{"compound": "AlN(0001)–NbPtSi interface", "method": "ML-r²SCAN", "interface energy [J/m²]": 2.51}
{"compound": "β-Ga2O3(001)–ScAs interface", "method": "ML-r²SCAN", "interface energy [J/m²]": -1.49}
{"compound": "InP(001)–FeGe interface", "method": "ML-r²SCAN", "interface energy [J/m²]": 1.34}
{"compound": "NiAl on α-Ga2O3(0001)", "method": "ML-r²SCAN", "interface energy [J/m²]": -1.99}
{"compound": "Ir on 3C-SiC(110)", "method": "ML-r²SCAN", "interface energy [J/m²]": 1.45}
{"compound": "Sc3CoC4 on β-Ga2O3(010)", "method": "ML-r²SCAN", "interface energy [J/m²]": -1.52}
{"compound": "diamond(110)–ZrC interface", "method": "ML-r²SCAN", "interface energy [J/m²]": 4.44}
{"compound": "BP(110)–Bi interface", "method": "ML-r²SCAN", "interface energy [J/m²]": 1.61}
{"compound": "ZnTe(110)–CuAl2 interface", "method": "ML-r²SCAN", "interface energy [J/m²]": 0.90}
{"compound": "AlGaN2(0001)–NiP interface", "method": "ML-r²SCAN", "interface energy [J/m²]": 1.41}
{"compound": "C49-TiSi2 on c-BN(110)", "method": "ML-r²SCAN", "interface energy [J/m²]": 3.10}
{"compound": "BeTe(110)–Cr3Ge interface", "method": "ML-r²SCAN", "interface energy [J/m²]": 1.89}